Machine-learning estimates, not calculations

| Crystal | Theory | Remark | Work of separation [J/m²] |
|---|---|---|---|
| tetragonal K2PdCl4(111) covered by tetragonal MoSi2(110) | surrogate r²SCAN+rVV10 | this method failed a lab check: work of separation | 1.4 |
| Pnnm CuSe2(010) on C2/m BiSe2(100) | surrogate r²SCAN+rVV10 | this method failed a lab check: work of separation | 0.38 |
| hexagonal LiPd(10-10) covered by AlB2-type YSi2(11-20) | surrogate r²SCAN+rVV10 | - | 2.74 |
| tetragonal Ti2N(110) covered by fcc Ag(110) | surrogate r²SCAN+rVV10 | - | 2.83 |
| trigonal Sm2O2S(0001) covered by wurtzite-stannite Cu2MgSiSe4(010) | surrogate r²SCAN+rVV10 | - | 0.61 |
| Pa-3 CoS2(100) on P63mc MoN(10-10) | surrogate r²SCAN+rVV10 | - | 2.06 |
| tetragonal SnO2(101) covered by tetragonal Nb5Te4(110) | surrogate r²SCAN+rVV10 | this method failed a lab check: work of separation | 1.24 |
| Cmc21 BaMgF4(010) on R-3m Ba3Nb2O8(01-12) | surrogate r²SCAN+rVV10 | - | 0.94 |
| rhombohedral Ca2PI(0001) covered by hexagonal Nd(0001) | surrogate r²SCAN+rVV10 | this method failed a lab check: work of separation | 0.48 |
| tetragonal Hf2Si(101) covered by hexagonal ScB2(11-20) | surrogate r²SCAN+rVV10 | - | 3.36 |
| trigonal ZrS2(0001) covered by hexagonal Zn(10-10) | surrogate r²SCAN+rVV10 | this method failed a lab check: work of separation | 0.47 |
| tetragonal Bi2OS2(001) covered by orthorhombic In4Se3(100) | surrogate r²SCAN+rVV10 | - | 0.46 |
| cubic InAs(110) covered by cubic Nb3Ge(110) | surrogate r²SCAN+rVV10 | this method failed a lab check: work of separation | 2.79 |
| Pm-3m VTc(111) on Pm-3n Nb3Sn(111) | surrogate r²SCAN+rVV10 | - | 5.59 |
| Pd(111)/Y2Si2O7(111) interface | surrogate r²SCAN+rVV10 | this method failed a lab check: a work of adhesion's change between two substrates | 0.94 |
| P4/mmm CuAu(001) on Immm K2PtS2(001) | surrogate r²SCAN+rVV10 | this method failed a lab check: work of separation | 0.46 |